# Approximate values from a learned model (not calculations)

When glassy Hf0.55Li0.45O0.53N0.53 is calculated with ML-DFT-r2SCAN (remark: a learned potential made the glass), the dielectric constant κ (static) is 19.

We ran ML-HSE06 + SOC on the Si0.6875Ge0.28125Sn0.03125/Si0.6875Ge0.3125 heterojunction, strained to Si0.03Ge0.97 (001) (remark: this method failed a lab check) and found that its conduction band step from Si0.6875Ge0.28125Sn0.03125 to Si0.6875Ge0.3125 is 0.0 eV.

When rhombohedral LuNb4Te8 [#160] is calculated with ML-DFT-HSE06, the estimated E_gap is 0.2 eV.

When the (11-21) surface of Zr6RhGa2 [P-62m] is calculated with ML-DFT-r2SCAN, the vacuum work function is 3.8 eV.

We ran ML-r2SCAN+rVV10 on hexagonal Ru(0001) covered by rhombohedral SrSn2As2(0001) (remark: this method failed a lab check) and found that its separation work is 2.0 J/m2.

We ran ML-r2SCAN+rVV10 on glassy (Y2O3)0.818(TeO2)0.182 (remark: a learned potential made the glass) and found that its formation energy E_f is -3.5 eV/atom.

We ran ML-HSE06 + SOC on the In0.625Al0.375Sb/AlSb heterojunction, strained to In0.375Ga0.625Sb (001) (remark: this method failed a lab check) and found that its valence band step from AlSb to In0.625Al0.375Sb is 0.3 eV.

We ran an ML model of the study of adsorption in HSE06+D4 (starting from r2SCAN+rVV10's structures) on the (001) surface of Cu7Ge [Pmmn] and found that its ΔE_ads(CO) at the HSE06-D4 level is -0.7 eV.

We ran ML-r2SCAN+rVV10 on glassy Ge43Sb3P14S40 (remark: a learned potential made the glass) and found that its mass density (ρ) is 3.7 g/cc.

When cubic ThO2(111) contacted by tetragonal CuAu(101) is calculated with ML-r2SCAN+rVV10 with HSE06 band edges (remark: this method failed a lab check), the electron Schottky barrier is 2.8 eV.

When the tetragonal RbMgSb (001) surface [#129] is calculated with ML-r2SCAN+rVV10, the VBM depth below vacuum is 2.0 eV.

We ran ML-HSE06 + SOC on In0.25Al0.75Sb/In0.25Al0.75As0.1875Sb0.8125 on GaSb(001) (remark: this method failed a lab check) and found that its valence band step from In0.25Al0.75As0.1875Sb0.8125 to In0.25Al0.75Sb is 0.1 eV.